A fitted model's guesses for materials that may not exist:

MgV<sub>8</sub>Co<sub>7</sub> (No. 59), neutral vanadium-site vacancy (v<sub>V</sub>), under vanadium-rich conditions by ML-r2SCAN meta-GGA -> ΔE<sub>f</sub> 1.99 eV